Approximate values from a learned model for known or invented materials (not simulated directly)

ML-HSE06 hybrid DFT run on CsSrAsTe3 [P2_1/c, No. 14] finished: optical dielectric constant = 6.26
ML-r2SCAN meta-GGA run on NaCN [R3m], (11-26) surface finished: ionization energy = 6.67 eV